Estimates, from a fitted model

Table. ML-estimated volume per atom [Å^3].
KRuO6: 16.1
Li3Ca0.34Sr0.66MnN3: 11.5
LiSi2Sn2P3O13: 13.6
HfCu5B2O10: 10.8
Ga7RbSe11: 26
Sc2Mn3Ge3O12: 11.5
NiFeLa2S6: 20
Rb9Ge3PbO9F5: 20
BaK2P2CoO8: 14.4
ZrS2In: 22
CdRbSi2Ge: 24
Y3BO: 18.9
P21/m Al3Ca2Si3H3O14: 9.6
C2/c Fe2Li2O7: 11.6
BaSb3Pd: 28
NaFeSn2O6: 11.4
Co6Al5Pb: 12.7
CoCrCu2O6: 11.9
Ru4Mn2Ti4LiO16: 10.8
KCs2I3: 48
Si0.4Sn0.6I3: 42
Ca3SbAsS3: 25
H6FeBrO4: 10.8
AgTlP2O7: 13.2
NiMgO2: 9.2
La2SeOCl2: 23
CdCs2H4: 23
FeBTeO6: 10.9
Cu2Hg9Sr3S10Cl8: 25
IrCdGd: 21
AgC2NaP2: 22
Zn3P2H10C4Br0.15N9.85O8: 10.3